Estimates, from a fitted model

ML-estimated Poisson's ratio:
Si0.99C0.01: 0.22
GaP$_{0.38}$Sb$_{0.62}$: 0.24
FeO$_{6}$: 0.27
Mn$_{2}$PbC$_{4}$S$_{4}$: 0.30
ordered Si$_{0.75}$Sn$_{0.25}$Te: 0.27
Ti$_{2}$CoV$_{2}$C$_{3}$: 0.25
As$_{0.86}$P$_{0.14}$: 0.24
dinickel nitride: 0.35